Rough figures, taken from calculations and perturbed at random

4H-SiC, S-on-C substitution and S substituting for C on neighbouring sites
functional: approximate HSE06
+2/+1 ionization level above the VBM: 2.5 eV

HfZrO4 (Pc), complex of Ta on the Hf site and the Hf vacancy, an ordered alloy
functional: approximate HSE06
remark: the host may rearrange around Ta_Hf–v_Hf(0)
transition level for 0/-1 relative to the VBM: 1.57 eV

zinc-blende GaAs, Si at a site normally held by As immediately neighbouring a single C atom replacing As
functional: approximate HSE06
E_B (neutral): -0.33 eV

monoclinic ZrO2 (P21/c), one H atom in an interstitial position as a nearest neighbour of the Sr-on-Zr substitution
functional: approximate HSE06
remark: the host may rearrange around Sr_Zr–H_i(+1)
location of ε(+1/-1) above the valence band edge: 1.18 eV

monoclinic HfO2, In_Hf-Nb_Hf pair
functional: approximate HSE06
binding energy of the pair in charge state 0: -0.21 eV

hexagonal La2O3, Al_i carrying total charge +3
functional: approximate r2SCAN
remark: The lowest form distorts the whole of the smaller supercell, so paths through it had only the larger one's lighter search; The lowest form's or the saddle's largest moves, in the smaller cell and then in HSE06, add up to over 0.8 Å, so HSE06's value is less sure
migration enthalpy (within the (0 0 1) plane): 1.1 eV

rutile GeO2, F on the O sublattice immediately neighbouring a single Ga atom replacing Ge
functional: approximate HSE06
binding energy (positive if they attract) (Fermi level at the valence band's top): 0.42 eV

β-Ga2O3 (C2/m), Fe_Ga-Li_Ga complex
functional: approximate HSE06
pair binding energy (Fe_Ga(0) + Li_Ga(-2) → Fe_Ga–Li_Ga(-2)): 0.07 eV

wurtzite GaN (P63mc), Al_Ga substitution next to Zn at a Ga site
functional: approximate HSE06
transition level above valence band (0/-1): 0.41 eV

BN (F-43m), interstitial Pt atom with charge 0, zinc-blende
functional: approximate r2SCAN
diffusion barrier (in all three dimensions): 4.57 eV

zinc-blende CdTe, In substituting for Cd as a nearest neighbour of the V_Te defect
functional: approximate HSE06
+3/+1 level relative to the VBM: 0.34 eV

In0.5Ga0.5As, with In and Ga in alternate (001) planes (the real alloy is mostly random), one S atom in place of a host As atom next to a vacancy left by a missing In atom
functional: approximate HSE06
remark: v_In can rearrange into a lower defect
binding energy (positive if they attract) (S_As(+1) + v_In(-2) + e⁻ → S_As–v_In(-2)): 1.15 eV